Surrogate-model predictions

Crystal & Theory & Remark & Work of separation [J/m2] \\
\hline
P6/mmm YSi2(10-11) on Fm-3m Pb(111) & estimated r2SCAN+rVV10 & - & 1.01 \\
Tc(0001)/IrSi(011) interface & estimated r2SCAN+rVV10 & - & 3.91 \\
rhombohedral InSe(0001)/tetragonal ZrO2(001) interface & estimated r2SCAN+rVV10 & - & 0.33 \\
Fd-3m LiZn(100) on Fm-3m Cu(111) & estimated r2SCAN+rVV10 & - & 2.36 \\
ScSe(100)/NbAs(001) interface & estimated r2SCAN+rVV10 & - & 2.28 \\
Au(100)/ZrTe(10-11) interface & estimated r2SCAN+rVV10 & - & 2.44 \\
ScSb(100)/cubic C(110) interface & estimated r2SCAN+rVV10 & this method failed a lab check: work of separation & 2.06 \\
V8N(110)/FeCo(110) interface & estimated r2SCAN+rVV10 & - & 5.07 \\
Pm-3m BaNbO3(100) on R-3m KHoS2(0001) & estimated r2SCAN+rVV10 & this method failed a lab check: work of separation & 0.74 \\
Mo2B(001)/Zr3Al3C5(0001) interface & estimated r2SCAN+rVV10 & - & 3.43 \\
TaRu(110)/TmAu(110) interface & estimated r2SCAN+rVV10 & - & 3.38 \\
Cmcm NiB(110) on C2/m Ga2O3(100) & estimated r2SCAN+rVV10 & this method failed a lab check: work of separation & 1.06 \\
TaN(10-10) (P-6m2)/CaNb2O4(100) interface & estimated r2SCAN+rVV10 & this method failed a lab check: work of separation & 2.16 \\
Cs(100)/cubic GeTe(100) interface & estimated r2SCAN+rVV10 & this method failed a lab check: work of separation & 0.56 \\
Ru(10-10)/LiPb(11-20) interface & estimated r2SCAN+rVV10 & - & 2.66 \\
ZrSi2(021)/CuAu(001) interface & estimated r2SCAN+rVV10 & - & 3.18 \\